Estimates, from a fitted model

# ML-estimated band gap [electronvolts]; ML-estimated highest phonon frequency [cm⁻¹]; ML-estimated formation enthalpy [eV/atom]; ML-estimated average volume per atom [Å³]
BiCsTe3O8 | 3.2, 763, -1.30, 18.0
KSbTe2 | 0.50, 161, -0.56, 35
CdTe0.37S0.63 | 1.7, 287, -0.66, 28
Yb2S3O12 | 3.9, 1300, -2.30, 14.2
Ge2Dy2MnSTe6 (space group #113) | 0.78, 286, -0.87, 28
C0.94As0.06 | 2.5, 1567, 0.15, 9.2
NbZrN3 | 1.6, 768, -1.39, 11.4
PbTiLaSe3 | 0.49, 242, -1.44, 25
SnIn3NaTe2Se5 | 1.7, 259, -0.63, 31
MnTeS3 | 1.6, 380, -0.42, 23
CuAl0.41Ga0.59Te2 | 1.5, 310, -0.40, 27
Co0.02Ni0.98F2 | 5.9, 525, -2.27, 11.1
InAg1.75Sb5.71Y0.04Se11 | 0.9, 221, -0.28, 26
SrZr0.39Ti0.61O3 | 3.3, 787, -3.54, 12.6
PdHg2Zn2K2F12 | 3.3, 555, -2.23, 14.7
SnBiKS4 (space group #4) | 1.7, 350, -0.71, 27
TlCeSe4 | 1.2, 232, -1.07, 28
W0.98Si0.02S2 | 2.1, 464, -0.88, 17.8
CuGa0.28Al0.72O2 (space group #33) | 2.1, 829, -2.07, 11.3
K3PW3O13 | 3.4, 1166, -2.39, 14.8
SrMg2S3 | 4.4, 339, -1.98, 21
CdIn3.75Ga0.25As4Se | 0.56, 243, -0.36, 28
Eu2Mn0.1GeB1.9O8 | 3.3, 1132, -2.93, 10.9
In2.065Ga0.02S3 | 2.1, 363, -0.74, 23
BaCoLiP2O8 | 3.1, 1199, -2.62, 12.4
V2Tl4S11 | 1.5, 520, -0.49, 25
TlLiSe2 | 1.4, 346, -0.66, 26
Zr0.2Ti0.8CoSb | 0.9, 280, -0.68, 17.2
Na3Mg0.9Ni0.1PCO7 | 5.4, 1563, -2.37, 11.5
Al7F12Br2 | 4.4, 717, -2.87, 16.4
B3Pb10I0.15Br2.85O13 | 3.3, 1215, -1.61, 19.3
Ag6NO5Cl | 2.1, 1013, -0.24, 15.3